Machine-learning estimates, not calculations

{"formula": "bcc Ta(110)/orthorhombic Y₃Ge₅(001) stack", "xc": "ML-estimated r²SCAN+rVV10", "separation work [J m-2]": 3.3}